Estimates, from a fitted model

Columns: ML-estimated band gap [eV]; ML-estimated thermal conductivity λ [W/(cm K)]; ML-estimated melting point T_m [K]; ML-estimated atomic volume [Å³]
KMg2BCl2O3 = 7.3 0.0296 1200 19.87
Li3Sb0.9P0.1 = 1.5 0.0293 1300 18.29
SnH4I3N = 1.8 0.0098 520 23.4
BiO0.5Br0.5 = 0.8 0.0200 770 25.1
AsSiRu = 0.8 0.098 1600 15.37
Ga4Bi3S10 = 1.8 0.0108 1100 23.8
Na2SrSiS4 = 4.3 0.0153 1400 22.6
Na0.95SbTe2Ag0.05 = 0.67 0.0063 850 31.5
V0.99W0.01O2 = 0.58 0.0332 1800 10.08
InAgSeCl2 = 2.3 0.0059 760 25.3
RbCa2BCl2O3 = 6.8 0.0206 1300 21.6
Cd0.36Mg0.64Se (cadmium magnesium selenide) = 3.1 0.0263 1400 26.6
CdLu2PbO6 (cadmium lutetium lead oxide) = 2.7 0.0351 1900 13.46
ErGd2Se5 (erbium gadolinium selenide) = 1.1 0.0100 1800 24.5
Si0.66TeIn0.34 = 1.2 0.0115 810 30.2
KCl0.01Br0.99 = 7.2 0.0328 990 35.9
BaSnGeSe4 = 1.8 0.0059 1100 29.9
GdFe0.75Mn0.25O3 (gadolinium iron manganese oxide) = 1.8 0.0324 1900 11.64
AgAl0.13In0.87Te2 (silver aluminum indium telluride) = 1.1 0.0104 1000 32.3
K2.82Na0.18B6ClO10 = 6.8 0.0227 1100 13.01
Cs2CSO = 3.6 0.0074 790 29.3
Mg3B2N4 = 4.3 0.091 1600 11.94
LaSbSSeO = 1.0 0.0140 1300 23.1
monoclinic C2V4(WO6)3 [#15] = 1.8 0.0352 1500 11.56
DyTe6As5 = 0.64 0.0085 880 27.5
RbAgCeS3 (rubidium silver cerium sulfide) = 1.8 0.0100 1300 26.6
SrLa1.7Y0.3Ti3O10 = 3.4 0.0149 1900 12.45
ZnIn4As4Se = 0.67 0.0499 1300 26.9
AgZn2InS4 (silver zinc indium sulfide) = 2.3 0.0219 1400 21.9
K2In3AgS6 (potassium indium silver sulfide) = 2.3 0.0105 1100 26.3
BaBiS3 = 1.3 0.0066 1300 27.4
Si0.92Ge0.08V4S8 = 0.46 0.0212 1600 17.32